{"compound": "defect chalcopyrite CoGa2S4", "system": "neutral sulfur vacancy (V_S), S-rich limit", "method": "ML-r2SCAN", "E_form [eV]": 3.0}
{"compound": "Tl2CdGeO4", "space_group": "Pmn21", "system": "neutral oxygen vacancy (V_O), O-rich limit", "method": "ML-r2SCAN", "E_form [eV]": 3.1}
{"compound": "Fe5O6", "space_group": "C2/m", "system": "neutral oxygen vacancy (V_O), O-rich limit", "method": "ML-r2SCAN", "E_form [eV]": 3.8}
{"compound": "Cu5AlTe4", "space_group": "P-42m", "system": "neutral Al vacancy, Al-rich", "method": "ML-r2SCAN", "E_form [eV]": 1.0}
{"compound": "RbU(PO4)2", "space_group": "P-3m1", "system": "neutral oxygen vacancy (V_O), O-rich limit", "method": "ML-r2SCAN+U", "E_form [eV]": 4.3}
{"compound": "FeSiCO5", "space_group": "Cmc21", "system": "neutral oxygen vacancy (V_O), O-rich limit", "method": "ML-r2SCAN", "E_form [eV]": 4.3}
{"compound": "IrSnSb", "space_group": "F-43m", "system": "neutral iridium vacancy (V_Ir), Ir-rich limit", "method": "ML-r2SCAN", "E_form [eV]": 1.0}
{"compound": "NdCrS3", "space_group": "Pnma", "system": "neutral chromium vacancy (V_Cr), Cr-rich limit", "method": "ML-r2SCAN", "E_form [eV]": 4.5}
{"compound": "La2MnZrS6", "space_group": "P21/c", "system": "neutral sulfur vacancy (V_S), S-rich limit", "method": "ML-r2SCAN", "E_form [eV]": 4.0}
{"compound": "Sc2GeTe", "space_group": "I-42d", "system": "neutral tellurium vacancy (V_Te), Te-rich limit", "method": "ML-r2SCANh", "E_form [eV]": 4.2}
{"compound": "BaMoO4", "space_group": "I41/a", "system": "neutral oxygen vacancy (V_O), O-rich limit", "method": "ML-HSE06", "E_form [eV]": 5.2}
{"compound": "Zr3Fe3AlSb3", "space_group": "Imm2", "system": "neutral iron vacancy (V_Fe), Fe-rich limit", "method": "ML-r2SCAN", "E_form [eV]": 0.6}
{"compound": "ordered Zr0.5Ti0.5O2", "space_group": "C2/m", "system": "neutral oxygen vacancy (V_O), O-rich limit", "method": "ML-r2SCAN", "E_form [eV]": 5.7}
{"compound": "SbO(AsO4)", "space_group": "P212121", "system": "neutral arsenic vacancy (V_As), As-rich limit", "method": "ML-r2SCAN", "E_form [eV]": 9.5}
{"compound": "Cd3MnTe4", "space_group": "P-4m2", "system": "neutral cadmium vacancy (V_Cd), Cd-rich limit", "method": "ML-r2SCAN+rVV10", "E_form [eV]": 2.8}
{"compound": "ordered In0.25Al0.75Sb", "space_group": "Pmm2", "system": "neutral antimony vacancy (V_Sb), Sb-rich limit", "method": "ML-r2SCAN+rVV10", "E_form [eV]": 3.2}
{"compound": "Na2HgSnS4", "space_group": "I-4", "system": "neutral sodium vacancy (V_Na), Na-rich limit", "method": "ML-r2SCAN+rVV10", "E_form [eV]": 3.4}
{"compound": "BaLa2MnO5", "space_group": "I4/mcm", "system": "neutral O vacancy, O-rich", "method": "ML-r2SCAN", "E_form [eV]": 5.9}
{"compound": "KCa2Hf4Si8O24", "space_group": "C2/m", "system": "neutral potassium vacancy (V_K), K-rich limit", "method": "ML-r2SCAN", "E_form [eV]": 0.8}
{"compound": "LuMoO3", "space_group": "P-1", "system": "neutral lutetium vacancy (V_Lu), Lu-rich limit", "method": "ML-r2SCAN", "E_form [eV]": 6.8}
{"compound": "Hf8Zr12Ti4Co6N5", "space_group": "P2/c", "system": "neutral N vacancy, N-rich", "method": "ML-r2SCAN", "E_form [eV]": 4.3}
{"compound": "MgAl2As2Te", "space_group": "Cmc21", "system": "neutral tellurium vacancy (V_Te), Te-rich limit", "method": "ML-r2SCAN", "E_form [eV]": 3.8}
{"compound": "C10H8CdN2O4S", "space_group": "P-421m", "system": "neutral oxygen vacancy (V_O), O-rich limit", "method": "ML-r2SCAN", "E_form [eV]": 2.6}
{"compound": "Hf4BC", "space_group": "Imma", "system": "neutral boron vacancy (V_B), B-rich limit", "method": "ML-r2SCAN", "E_form [eV]": 2.3}
{"compound": "Ba3ZnS4", "space_group": "P-43m", "system": "neutral sulfur vacancy (V_S), S-rich limit", "method": "ML-r2SCAN+rVV10", "E_form [eV]": 3.9}
{"compound": "Pt2SbGa", "space_group": "F-43m", "system": "neutral platinum vacancy (V_Pt), Pt-rich limit", "method": "ML-r2SCAN", "E_form [eV]": 0.1}
{"compound": "CaSn3Ge4Te8", "space_group": "Cm", "system": "neutral tellurium vacancy (V_Te), Te-rich limit", "method": "ML-r2SCAN+rVV10", "E_form [eV]": 2.0}
{"compound": "Ir2Sn3", "space_group": "I-42m", "system": "neutral tin vacancy (V_Sn), Sn-rich limit", "method": "ML-r2SCAN", "E_form [eV]": 1.9}
{"compound": "CaBGa", "space_group": "Pnma", "system": "neutral boron vacancy (V_B), B-rich limit", "method": "ML-r2SCAN", "E_form [eV]": 1.3}
{"compound": "NiPtGa2", "space_group": "Cmcm", "system": "neutral gallium vacancy (V_Ga), Ga-rich limit", "method": "ML-r2SCAN", "E_form [eV]": 1.3}
{"compound": "AgSmO2", "space_group": "R-3m", "system": "neutral oxygen vacancy (V_O), O-rich limit", "method": "ML-r2SCAN", "E_form [eV]": 4.5}
{"compound": "MgPtF4", "space_group": "I4/mcm", "system": "neutral platinum vacancy (V_Pt), Pt-rich limit", "method": "ML-r2SCAN", "E_form [eV]": 0.9}